Estimates, from a fitted model

Columns: ML-estimated energy gap [eV]; ML-estimated energy of formation [eV per atom]
Ag2Ga2SnSe6 | 1.7 -0.50
ScSr2AsO6 | 4.0 -3.02
DyLaS₃ | 2.2 -2.40
RbZn₄Ga₅Se₁₂ | 2.4 -0.87
Ag₂.₄K₀.₆VO₄ | 2.2 -1.42
CaK2SnS4 | 3.1 -1.42
Fe2.3136Cr0.0964Al0.35O4 | 2.2 -1.95
Li₃HSe₀.₅S₀.₅ | 4.3 -1.03
K₀.₂₅Rb₀.₇₅HS | 4.1 -0.88
LiNO₂ (R3̄m) | 3.1 -1.00
Be₂SiSe₃.₉₂S₀.₀₈ (R3̄) | 3.0 -0.80
Sn₀.₄₉Ge₀.₅₁Se | 1.0 -0.38
Rb₀.₉₆Cs₀.₀₄LuS₂ | 4.0 -2.09
AlAs₂ | 1.1 -0.37
GaN₀.₉₇P₀.₀₃ | 3.2 -0.72
TlGaS₀.₀₃O₁.₉₇ | 3.1 -1.57
Cs₂Tm₆Ge₃Te₁₄ | 0.77 -1.12
Li₂.₉₈Cu₀.₀₂AlP₂ | 2.6 -0.85
Cd3In2S6 | 2.5 -0.72
Mg₂Se₄Si | 3.0 -1.12
Cs₂LiPrCl₆ (Fm3̄m) | 7.1 -2.49
EuRh₄In₂Ge₄ | 0.42 -0.64
Rb₂NaGaF₆ | 8.9 -3.12
NaTiSe₂ | 0.8 -1.38